Surrogate-model predictions

cubic HoTl(110) on top of orthorhombic CaAg(001) | ML-estimated r²SCAN+rVV10 | interface separation energy: 1.6 J/m2